These notes report only estimates from a machine-learned model of what the named methods would give, not calculations or measurements. Some random noise has been added.

In surrogate r2SCAN+rVV10, the work of adhesion (energy per area to part the interface into relaxed surfaces, leaving the impurity where the energy is lower) associated with a film of Re(0001) on tetragonal zirconia-type HfO2(101) with P at an areal density of 11.1 nm^-2 at the interface (remark: this method failed a lab check: a work of adhesion's change between two substrates) is 1.0 J/m2.
For Ga substituting for Ge directly beside the S interstitial in rutile GeO2, the neutral-state binding energy at the surrogate HSE06 level of theory is about 2.17 eV.
In the surrogate r2SCAN+rVV10 description of In(101) on TiSi-ended Mn5Si3-type Ti5Si3(0001) with O at 13.9 atoms per nm² between them (remark: this method has passed no lab check, and failed one on pairs that react), the work of adhesion (energy per area to part the interface into relaxed surfaces, leaving the impurity where the energy is lower) is 0.6 J/m2.
Going by surrogate HSE06, the binding energy (energy released when two neutral defects form a neutral pair) for interstitial Cu directly beside W at a site normally held by In in In0.5Ga0.5As, with In and Ga in alternate (001) planes (the real alloy is mostly random) should be about 0.5 eV.
Within surrogate HSE06, the pair binding energy (energy of the isolated neutral defects minus that of the neutral pair) for a pair of adjacent defects in Y2O3 comprising a single H atom replacing O and an extra Zr atom between lattice sites comes to 1.4 eV.
Estimated work of adhesion (energy per area to part the interface into relaxed surfaces, leaving the impurity where the energy is lower) for Ta-ended CuAl2-type Ta2B(001) coated with Y(0001), with an amount of H equivalent to 1.08 ML at the boundary (remark: not checked against measurements) (surrogate r2SCAN): 2.26 J/m2.
With exchange and correlation described by surrogate r2SCAN, the relaxed work of adhesion for Rh(001) in contact with Ti2N(111) (anti-rutile structure) across an interface containing C at 2/3 monolayer coverage (remark: not checked against measurements) is 3.3 J/m2.
The surrogate HSE06 result for the interstitial trapping energy (energy before capture minus energy after, neutral charge states throughout) of Si containing interstitial Au attached to a vacancy decorated with one Ga on adjacent substitutional sites is 5.78 eV.
We consider the nearest-neighbour pair of substitutional vanadium and a single Y atom replacing Ge in germanium, for which the surrogate HSE06 association energy (energy released on pairing, with all species neutral) is about 2.8 eV.
Density functional theory with surrogate r2SCAN puts the segregation energy (minimum dopant energy over interface sites minus its energy within the semiconductor) for Bi on Si(001) with the W_i defect at the interface (remark: an idealized interface) at about -0.32 eV.
The solute segregation energy (energy with the dopant at its preferred interface site less that with it in the semiconductor) that surrogate r2SCAN assigns to As on the Si sublattice at the interface of Si(001) with an overlayer of amorphous B0.9Hf0.1O1.55 (remark: an idealized interface; a learned potential made the glass) is -0.6 eV.
The entry for Mo on the Hf sublattice next to the Ag interstitial in monoclinic HfO2 records the surrogate HSE06 binding energy (drop in energy from two distant neutral defects to one neutral pair) as 4.0 eV.
